A fitted model's guesses for known or invented materials.

We ran ML-r²SCAN on AgHoPt in P-62m and found that its bare conduction-electron plasma energy Ep is 3.84 eV.
We ran ML-r²SCAN on Ce6GeZn5 in Cmmm and found that its bare conduction-electron plasma energy Ep is 1.95 eV.
We ran ML-r²SCAN on La2P4YZr in P2/m and found that its bare conduction-electron plasma energy Ep is 3.76 eV.
When AlAu2Cu3 in P4/mmm is calculated with ML-r²SCAN, the bare conduction-electron plasma energy Ep is 7.64 eV.
We ran ML-r²SCAN on Ag4Pd4Sm in I4/mmm and found that its bare conduction-electron plasma energy Ep is 4.82 eV.
We ran ML-r²SCAN on La3Mg3Rh4Au2 in P4/mmm and found that its bare conduction-electron plasma energy Ep is 3.50 eV.
When Ba2O2Al3 in C2/m is calculated with ML-r²SCAN, the bare conduction-electron plasma energy Ep is 2.75 eV.
When Rh4PdHf5 in P4/mmm is calculated with ML-r²SCAN, the bare conduction-electron plasma energy Ep is 5.82 eV.